Estimates from a network trained on simulations for known or invented materials (not simulated directly).

We ran ML-r2SCAN meta-GGA on Ag8Rh7S16Sb (space group P6_3cm) and found that its high-frequency dielectric constant ε∞ (r2SCAN) is 13.9.

We ran ML-r2SCAN meta-GGA on Ag3F3MoO3 (space group R3) and found that its high-frequency dielectric constant is 4.37.

We ran ML-r²SCAN+U and HSE06 on Cr5Nb2O18W2 (space group P4_2nm) and found that its high-frequency dielectric constant is 5.79.

We ran ML-r2SCAN meta-GGA on In2PtSe5 (space group P-1) and found that its high-frequency dielectric constant is 11.2.

When ordered Cs0.25K0.5Rb0.25Te (space group Fdd2) is calculated with ML-r²SCAN and r²SCAN+rVV10, the high-frequency dielectric constant is 5.00.

When O5SSc2 (space group Aem2) is calculated with ML-r²SCAN and r²SCAN+rVV10, the high-frequency dielectric constant is 3.66.

We ran ML-HSE06 hybrid DFT on AsO6RaTa (space group P312) and found that its high-frequency dielectric constant is 3.42.

When Bi4Ga3Na3O12 (space group P1) is calculated with ML-r2SCAN meta-GGA, the high-frequency dielectric constant ε∞ (r2SCAN) is 3.84.

We ran ML-HSE06 hybrid DFT on LaMg3P3 (space group P6_3/mmc) and found that its high-frequency dielectric constant is 7.94.

We ran ML-r2SCAN meta-GGA on MgN4P2 (space group I-42d) and found that its high-frequency dielectric constant ε∞ (r2SCAN) is 4.13.

We ran ML-r2SCAN meta-GGA on MgO5Zr2 (space group Cmcm) and found that its high-frequency dielectric constant is 3.69.

When Ag3HfInO5 (space group P4mm) is calculated with ML-HSE06 hybrid DFT, the high-frequency dielectric constant is 4.54.

We ran ML-HSE06 hybrid DFT on Ba2Zr2TaAs3O16 (space group Cm) and found that its high-frequency dielectric constant is 3.24.

When Bi2O10Si3Sr (space group P2_1/m) is calculated with ML-r2SCAN meta-GGA, the high-frequency dielectric constant is 3.45.

When As2S2Te (space group P2_1/c) is calculated with ML-r2SCAN meta-GGA, the high-frequency dielectric constant is 9.3.

When Al15SbSe8Si8 (space group C2) is calculated with ML-r²SCAN and r²SCAN+rVV10, the high-frequency dielectric constant is 8.5.

When Ba3HfSe5 (space group R-3m) is calculated with ML-r²SCAN and r²SCAN+rVV10, the high-frequency dielectric constant is 6.32.

When ordered K0.25Na0.75Ni2CoO4 (space group Cmmm) is calculated with ML-r²SCAN+U and HSE06, the high-frequency dielectric constant is 4.85.

When NNbOS2Zr (space group P2_1) is calculated with ML-HSE06, on the structure from r²SCAN+rVV10, the electronic contribution to the relative permittivity at the HSE06 level is 8.9.

When AgMg2S4Sc (space group Cmmm) is calculated with ML-HSEsol, the high-frequency dielectric constant is 6.33.

We ran ML-r²SCAN+U and HSE06 on CoLiO4Si (space group Immm) and found that its high-frequency dielectric constant is 3.87.

We ran ML-HSE06 hybrid DFT on Ag2CdSe3SiTe (space group Cm) and found that its high-frequency dielectric constant is 6.99.

When Mn(O2)(OH)2·4H2O (space group C2/c) is calculated with ML-HSE06 hybrid DFT, the high-frequency dielectric constant is 2.84.

We ran ML-HSE06 hybrid DFT on NiO2Zn (space group C2/m) and found that its high-frequency dielectric constant is 4.63.

We ran ML-r2SCAN meta-GGA on Ba2GdNbO6 double perovskite (space group I4/m) and found that its high-frequency dielectric constant is 4.54.

We ran ML-r²SCAN+U on GaNdO4Sr (space group Pnma) and found that its high-frequency dielectric constant is 3.54.

We ran ML-r2SCAN meta-GGA on Ag2AlAu6BRu3Se13 (space group I-4) and found that its high-frequency dielectric constant is 13.7.

When Ga2LiSbSe2 (space group R-3m) is calculated with ML-r²SCAN and r²SCAN+rVV10, the high-frequency dielectric constant is 8.8.

We ran ML-r2SCAN meta-GGA on Cs2GdLaS4 (space group P-3m1) and found that its high-frequency dielectric constant ε∞ (r2SCAN) is 4.60.

When Cs2O7P2Sn (space group P-42_1m) is calculated with ML-r²SCAN+U and HSE06, the high-frequency dielectric constant is 2.64.

When AgIn2O8Te (space group Cmmm) is calculated with ML-r²SCAN and HSE06, the high-frequency dielectric constant is 5.17.

We ran ML-HSE06 hybrid DFT on Ag2SeSiTe2 (space group Cmc2_1) and found that its high-frequency dielectric constant is 8.5.